Surrogate-model predictions

α-Al2O3, tungsten atom occupying an aluminum site paired with yttrium in place of one aluminum atom by ML-predicted HSE06 => binding energy of the complex formed via W_Al(+2) + Y_Al(0) → W_Al–Y_Al(+2) 0.14 eV
4H-SiC, B_C-F_i complex by ML-HSE06 => binding energy with the Fermi level at the valence band's top 2.4 eV
diamond cubic Si [Fd-3m], In in place of one Si atom next to a Be interstitial by ML-estimated HSE06 => binding energy with the Fermi level at the valence band's top 1.1 eV
β-Ga2O3, Cl on O's site next to interstitial Ni by ML-predicted HSE06 => binding energy of the neutral pair 0.08 eV
polar orthorhombic HfO2 [Pca21], complex of Sc occupying one Hf site and Mo at a site normally held by Hf at nearest-neighbour separation by ML-HSE06 => charge-conserving binding energy for Mo_Hf(0) + Sc_Hf(-1) → Mo_Hf–Sc_Hf(-1) 0.04 eV
zinc-blende GaAs, C on Ga's site next to N on As's site by ML-HSE06 => complex binding energy, C_Ga(0) + N_As(0) → C_Ga–N_As(0) 0.37 eV